Approximate values from a learned model for possibly hypothetical materials

Al2Be3P4 in I-42m, no. 121, beryllium vacancy defect, growth conditions giving the lowest defect formation energy | ML-r2SCAN+rVV10 with HSE06 band edges (remark: further charges may be stable) | formation energy with Fermi level in mid gap: 1.67 eV
Na2Ni(GeO4)2·2H2O in P-1, no. 2, at T = 300 K | ML-r2SCAN+U | isotopically pure lattice thermal conductivity: 3.20 W/(m K)
crystalline Re3Ni on top of a-HfO2, interfacial oxygen 2 nm⁻² | ML-r²SCAN (remark: a learned potential made the glass; this method failed a lab check) | effective work function: 4.50 eV
Cmcm Pd3S(001) on P21/c La2Si2O7(001) | ML-r2SCAN+rVV10 with HSE06 band edges (remark: this method failed a lab check) | electron barrier: 3.63 eV
yttrium oxide in Ia-3, no. 206, oxygen vacancy defect | ML-r2SCAN with HSE06 band edges (remark: further charges may be stable) | transition level above valence band (0/-1): 5.37 eV
Fd-3m LiZn(111) on Im-3m Nb(100) | ML-r2SCAN+rVV10 (remark: this method failed a lab check) | work of separation: 2.40 J/m²
Pt15Cs4Sn in P4/mmm | ML-r²SCAN | plasma frequency: 2.99 eV
Cr3Ir2KS8(20-1) slab in C2/m, no. 12 | ML-r2SCAN+D4 | surface energy: 0.55 J/m2
Pb3Ca on top of a-ZrO2 | ML-r²SCAN (remark: a learned potential made the glass) | unrelaxed work of separation: 1.54 J/m²
Mg5Nb3N8 in R-3m | ML-r²SCAN | estimated band gap: 0.00 eV
Sr(001) on TaN-ended Ta2N(10−11) (ε-Fe2N structure) | ML-r2SCAN+rVV10 (remark: this method failed a lab check) | work of separation: 1.53 J/m²
film of TaRu (111) on Cd2GeAs4 (100) | ML-r2SCAN+rVV10 with HSE06 band edges (remark: this method failed a lab check) | electron barrier: 0.48 eV
Zr3Ti3Pt3C4 in Pna21 | ML-r²SCAN | bulk modulus: 204 GPa
ScNi2 contact on β-Ga2O3 (-201) | ML-r²SCAN | interface energy: -2.75 J/m²
CuGeSiZr(102) slab in P4/nmm, no. 129 | ML-r²SCAN | work function: 4.33 eV
Ca6GaGeSn4 in R-3m, no. 166 | ML-r²SCAN | bulk modulus: 41.8 GPa